# Surrogate-model predictions

ML-DFT-r2SCAN gives Sr4Re2Si3Ge2Pt (space group Imm2, orthorhombic) an interband imaginary permittivity ε″ at 5 eV of 6.7.

ML-DFT-r2SCAN gives Re2AlLa3 (space group P4mm, tetragonal) a DOS(EF) of 0.7 per eV per atom.